Machine-learning estimates, not calculations

| Crystal | Symmetry | Case | Functional | Activation energy for migration [eV] |
|---|---|---|---|---|
| HfO2 | P21/c | migration of interstitial cobalt, monoclinic, charge +1 | ML-r2SCAN | 2.99 |